Estimates, from a fitted model

Each compound, then its ML-estimated band gap [eV]
Ca0.99Ba0.01Se, 4.1
Fe1.906As0.0045P0.0521O3, 2.2
GaLi5S4, 3.9
Li0.83Zn0.17Ge1.9B0.1N3, 3.7
CdCO0.7N1.3, 3.9
Mn2.9In0.1O4, 2.0
InKSb2Se7, 1.6
Ce0.93Gd0.07O2, 3.2
Nd2W2O8.46S0.54, 3.1
CoC2(ON)2, 3.9
Li2SnF1.83Cl4.17, 4.5
Cd2Cs2Te3, 2.4
InSmBa3Te6, 1.3
Cl4S (C2/c), 3.3
Sr2CuAs2O8, 2.9
Ag7Bi3P2Br2O12, 2.4
HfS1.55Se0.45, 1.7
InP0.75As0.25O4 (I4_1/amd), 4.9
Cu0.88Ag0.07Na0.03InTe2, 1.0
Ru0.85Ti0.15S1.92 (Pa-3), 0.9
Ge0.26TePb0.74, 0.34
NaY(TeO3)2, 3.9
InTbTe3, 0.9
BiO6PZn2, 3.3